Estimated by a model fitted to DFT

Crystal	Theory	Remark	Work of interfacial separation [J/m²]
orthorhombic scandium monogermanide (010) on an orthorhombic strontium pyrotantalate (010) substrate	ML-predicted r2SCAN+rVV10	this method failed a lab check: work of separation	1.53
Fm-3m Pt(110) on Pm-3m PrMg(100)	ML-predicted r2SCAN+rVV10	-	4.93
Pnma ZrGe(110) on R32 Ni3S2(01-12)	ML-predicted r2SCAN+rVV10	-	3.1
cubic BaNbO3(100) on a cubic Pd13Te3(100) substrate	ML-predicted r2SCAN+rVV10	-	1.98